These calculated values have been blurred a little, so none is exact.

Within approximate r2SCAN meta-GGA, the energy of the highest-lying transition state in which the impurity atom moves for In migration by the vacancy mechanism in GaSb (F-43m, zinc-blende, on Ga's site, paired with a vacancy of Ga, charge -3) comes to 1.69 eV.
Within the approximate r2SCAN meta-GGA approximation, the energy of the highest-lying transition state in which the impurity atom moves for vacancy-mediated fluorine diffusion on the oxygen sublattice in zircon-type HfSiO4 (#141, charge state +1) takes the value 3.88 eV.
Evaluating the energy of the highest-lying transition state in which the impurity atom moves for vacancy-mediated molybdenum diffusion on the nickel sublattice in orthorhombic NiSi (#62) with approximate r2SCAN meta-GGA gives 1.89 eV.
For a system consisting of vacancy-mediated aluminum diffusion on the platinum sublattice in fcc Pt (#225), the approximate r2SCAN meta-GGA energy of the highest-lying transition state in which the impurity atom moves is about 0.75 eV.
Modelling vacancy-mediated carbon diffusion on the oxygen sublattice in α-quartz SiO2 (#154, charge state -2) (remark: The r2SCAN search in the smaller supercell gave a path whose top lies 0.4 eV above this path's highest saddle in that same cell; In r2SCAN a form with the empty site further from the guest, or the host further rearranged, lies up to 0.8 eV below the lowest compact form; The r2SCAN search in 72 sites also met a path whose top is at only about 4.2 eV; The lowest form's or the saddle's largest moves, in the smaller cell and then in HSE06, add up to over 0.8 Å, so HSE06's value is less sure) with approximate HSE06 hybrid DFT, one finds that the energy of the highest-lying transition state in which the impurity atom moves is about 5.12 eV.
Approximate r2SCAN meta-GGA | vacancy-mediated germanium diffusion on the gallium sublattice in zincblende GaAs (#216, charge state -2) | energy of the highest-lying transition state in which the impurity atom moves | 1.70 eV
